Approximate values from a learned model for materials that may not exist:

* MnAg2W2O9(100) slab (P2_1), from the bulk band edges: ML-HSE06 ionization potential 7.1 eV
* SmH6RhC3O9(001) slab (Pmm2), from the bulk band edges: ML-r2SCAN (remark: 4f levels left out) ionization potential 5.9 eV
* Li3Be2ZnAs3(0001) slab (P3m1), from the bulk band edges: ML-r2SCAN ionization potential 3.1 eV
* As7PRh8S8(102) slab (Pnma), from the bulk band edges: ML-r2SCAN ionization potential 5.3 eV
* NaTbP2S6(023) slab (P-1), from the bulk band edges: ML-r2SCAN (remark: 4f levels left out) ionization potential 6.3 eV
* RaLiYTh3S9 (P21), (10-1) surface, from the bulk band edges: ML-HSE06 ionization potential 6.0 eV
* Tl2TaCl6(331) slab (Fm-3m), from the bulk band edges: ML-r2SCAN+rVV10 ionization potential 4.8 eV
* LaInAs2(102) slab (I-42d), from the bulk band edges: ML-HSE06 ionization potential 4.1 eV
* Sr2NiWO6 (Fm-3m), (110) surface, from the bulk band edges: ML-HSE06 ionization potential 7.2 eV
* strontium telluride(010) slab (Cmcm), from the bulk band edges: ML-r2SCAN+rVV10 ionization potential 4.3 eV
* C4H14CdCl4Br2(010) slab (P2_1/c), from the bulk band edges: ML-HSE06 ionization potential 7.6 eV
* Ca2Cd2S3Se(010) slab (Cc), from the bulk band edges: ML-r2SCAN+rVV10 ionization potential 5.8 eV
* gadolinium oxide(111) slab (Ia-3), from the bulk band edges: ML-HSE06 ionization potential 6.6 eV
* vacancy-ordered double perovskite rubidium hexabromotitanate(IV), (110) facet, from the bulk band edges: ML-r2SCAN+rVV10 ionization potential 6.7 eV
* RbTlBiF6 (Pmm2), (001) surface, from the bulk band edges: ML-HSE06 ionization potential 7.0 eV
* Sr2YSnN3(110) slab (I-42m), from the bulk band edges: ML-HSE06 ionization potential 3.4 eV
* NaSiAsTe(210) slab (Pca2_1), from the bulk band edges: ML-r2SCAN ionization potential 5.0 eV
* Li4Sr3Zr2N6(110) slab (C2/m), from the bulk band edges: ML-r2SCAN ionization potential 2.5 eV
* LiPAs2(102) slab (I-42d), from the bulk band edges: ML-HSE06 ionization potential 5.1 eV
* YAgSeS(10-14) slab (R-3m), from the bulk band edges: ML-HSE06 ionization potential 5.8 eV
* CsSc4O2N3(0001) slab (R-3m), from the bulk band edges: ML-r2SCAN+rVV10 ionization potential 1.7 eV
* CdAl4O7(110) slab (C2/c), from the bulk band edges: ML-HSE06 ionization potential 7.5 eV
* Ra4P2O(010) slab (Cmce), from the bulk band edges: ML-HSE06 ionization potential 3.2 eV
* Rb2LiSn4(010) slab (P-1), from the bulk band edges: ML-r2SCAN ionization potential 2.7 eV